Surrogate-model predictions

Crystal & Functional & Remark & Result \\
\hline
Fm-3m ScSb(100) on P63/mmc Ti(0001) & ML-r²SCAN+rVV10 & - & work of separation (WoS) 2.62 J/m² \\
film of cubic Ta(111) on cubic BeTe(111)A & ML-r²SCAN+rVV10 & this method failed a lab check: work of separation & work of separation (WoS) 3.14 J/m² \\
film of hexagonal LaZn$_5$(10$\bar{1}$0) on tetragonal Cr$_5$B$_3$(001) & ML-r²SCAN+rVV10 & - & work of separation (WoS) 3.77 J/m² \\
Sr(001) on fluorite-type SrF$_2$(110) & ML-r²SCAN+rVV10 & this method failed a lab check: a work of adhesion's change between two substrates & interfacial cleavage energy 0.5 J/m² \\
film of hexagonal Mg(10$\bar{1}$1) on cubic PbSe(110) & ML-r²SCAN+rVV10 & this method failed a lab check: work of separation & work of separation (WoS) 0.9 J/m² \\
Fm-3m HfC(100) on F-43m ErAuSn(110) & ML-r²SCAN+rVV10 & this method failed a lab check: work of separation & work of separation (WoS) 2.03 J/m² \\
rhombohedral BaSnF6(10-10)/cubic SrSe(100) interface & ML-r²SCAN+rVV10 & - & work of separation (WoS) 0.35 J/m² \\
film of cubic BAs(110) on orthorhombic SrSnO$_3$(001) & ML-r²SCAN+rVV10 & - & work of separation (WoS) 2.2 J/m² \\
film of cubic NbN(100) on cubic BN(100) & ML-r²SCAN+rVV10 & this method failed a lab check: work of separation & work of separation (WoS) 2.83 J/m² \\
film of tetragonal CuAl$_2$(110) on cubic ThN(111) & ML-r²SCAN+rVV10 & - & work of separation (WoS) 2.86 J/m² \\
film of cubic ScPt$_3$(110) on cubic TiIr$_3$(110) & ML-r²SCAN+rVV10 & - & work of separation (WoS) 6.19 J/m² \\
film of tetragonal Mn$_2$Au(001) on cubic NbIr$_3$(110) & ML-r²SCAN+rVV10 & - & work of separation (WoS) 4.8 J/m² \\
film of cubic Ni$_3$Ge(111) on tetragonal PdHg(110) & ML-r²SCAN+rVV10 & - & work of separation (WoS) 2.68 J/m² \\
film of orthorhombic Sb$_2$S$_3$(101) on cubic MnSe(100) & ML-r²SCAN+rVV10 & - & work of separation (WoS) 0.6 J/m² \\
film of cubic Al(110) on cubic Li$_3$NbO$_4$(110) & ML-r²SCAN+rVV10 & this method failed a lab check: work of separation & work of separation (WoS) 0.97 J/m² \\
film of cubic BP(100) on cubic CdO(100) & ML-r²SCAN+rVV10 & - & work of separation (WoS) 2.35 J/m² \\
Im-3m Ta(100) on I4/mmm Bi2O2Se(103) & ML-r²SCAN+rVV10 & this method failed a lab check: work of separation & work of separation (WoS) 3.24 J/m² \\
film of cubic CdO(100) on tetragonal Sr$_2$ZnN$_2$(001) & ML-r²SCAN+rVV10 & - & work of separation (WoS) 1.06 J/m² \\
film of trigonal PdTe$_2$(0001) on cubic BaTe(100) & ML-r²SCAN+rVV10 & this method failed a lab check: work of separation & work of separation (WoS) 0.49 J/m² \\
film of TiSi$_2$(001) (Cmcm) on tetragonal MgGeAs$_2$(110) & ML-r²SCAN+rVV10 & this method failed a lab check: work of separation & work of separation (WoS) 1.36 J/m² \\
film of cubic V(110) on trigonal Tm$_2$O$_2$S(01$\bar{1}$1) & ML-r²SCAN+rVV10 & this method failed a lab check: work of separation & work of separation (WoS) 2.5 J/m² \\
Pm-3m Ba3SnO(110) on R-3c Ga2O3(01-12) & ML-r²SCAN+rVV10 & this method failed a lab check: work of separation & work of separation (WoS) 1.33 J/m² \\
film of hexagonal Pd$_2$Ge(11$\bar{2}$1) on tetragonal NbPd$_3$(112) & ML-r²SCAN+rVV10 & - & work of separation (WoS) 3.33 J/m² \\
film of tetragonal Ta$_2$Si(101) on tetragonal MoSi$_2$(101) & ML-r²SCAN+rVV10 & - & work of separation (WoS) 4.14 J/m² \\